Estimates from a network trained on simulations for known or invented materials (not simulated directly):

AgSiTaO5 (C2/c, #15), substitutional Sr impurity at the Ag site, growth conditions most conducive to defect formation by ML-r2SCAN with HSE06 band edges (remark: further charges may be stable) => formation energy for E_F in the middle of the band gap 0.9 eV
Hf3SiO8 (P-1, #2), Si interstitial, growth conditions most conducive to defect formation by ML-r2SCAN with HSE06 band edges (remark: further charges may be stable) => formation energy for E_F in the middle of the band gap 1.9 eV
CuAsSe2 (Pnma, #62), substitutional H impurity at the Se site, growth conditions most conducive to defect formation by ML-r2SCAN+rVV10 with HSE06 band edges (remark: further charges may be stable) => formation energy for E_F in the middle of the band gap 1.5 eV
CsCdP3O9 (Pnma, #62), substitutional In impurity at the Cd site, growth conditions most conducive to defect formation by ML-r2SCAN with HSE06 band edges (remark: further charges may be stable) => formation energy for E_F in the middle of the band gap -0.1 eV
CdSiAs2 (I-42d), Li on Cd's site, in the growth that favours it most by ML-r2SCAN+rVV10 with HSE06 band edges (remark: further charges may be stable) => formation energy for E_F in the middle of the band gap 0.1 eV
B4C (Cm, #8), H in an interstitial position by an ML model of the study of a defect (r2SCAN, against HSE06's band edges) (remark: further charges may be stable) => E_form (mid-gap Fermi level, growth conditions favoring the defect) 2.4 eV
Ta6O13(TeO3)2 (P63/m, #176), substitutional Ti impurity at the Ta site, growth conditions most conducive to defect formation by ML-r2SCAN+rVV10 with HSE06 band edges (remark: further charges may be stable) => formation energy for E_F in the middle of the band gap 0.5 eV
Ag3Sn2Ge3P6 (I-43m, #217), substitutional Si impurity at the P site, growth conditions most conducive to defect formation by ML-r2SCAN with HSE06 band edges (remark: further charges may be stable) => formation energy for E_F in the middle of the band gap 0.4 eV
BeSi3As2 (P-4m2), interstitial H by an ML model of the study of a defect (r2SCAN, against HSE06's band edges) (remark: further charges may be stable) => E_form (mid-gap Fermi level, growth conditions favoring the defect) 1.9 eV
ordered Al0.2In0.2Ga0.6Sb0.4P0.6 (Cc, #9), In antisite on the Ga site, growth conditions most conducive to defect formation by ML-r2SCAN+rVV10 with HSE06 band edges (remark: further charges may be stable) => formation energy for E_F in the middle of the band gap 0.0 eV
ZnBeSe2 (Pna21, #33), substitutional F impurity at the Se site by an ML model of the study of a defect (r2SCAN+rVV10, against HSE06's band edges, with one trapped carrier's self-interaction removed) (remark: further charges may be stable) => E_form (mid-gap Fermi level, growth conditions favoring the defect) 2.2 eV
PtP2 (Pa-3, #205), substitutional Ni impurity at the P site, growth conditions most conducive to defect formation by ML-r2SCAN with HSE06 band edges (remark: further charges may be stable) => formation energy for E_F in the middle of the band gap 2.0 eV
Mg2Al2Se5 (P-3m1), Li on Mg's site, in the growth that favours it most by ML-r2SCAN+rVV10 with HSE06 band edges (remark: further charges may be stable) => formation energy for E_F in the middle of the band gap 0.4 eV
Na6SrBr8 (Fm-3m, #225), substitutional Er impurity at the Sr site by an ML model of the study of a defect (r2SCAN+rVV10, against HSE06's band edges, with one trapped carrier's self-interaction removed) (remark: further charges may be stable) => E_form (mid-gap Fermi level, growth conditions favoring the defect) -1.4 eV
hexagonal Mg3BN3, substitutional Li impurity at the Mg site, growth conditions most conducive to defect formation by ML-r2SCAN with HSE06 band edges (remark: further charges may be stable) => formation energy for E_F in the middle of the band gap 1.2 eV
ordered Sr3Al2Mo0.5W0.5O9 (Pnma, #62), W interstitial, growth conditions most conducive to defect formation by ML-r2SCAN with HSE06 band edges (remark: further charges may be stable) => formation energy for E_F in the middle of the band gap 0.8 eV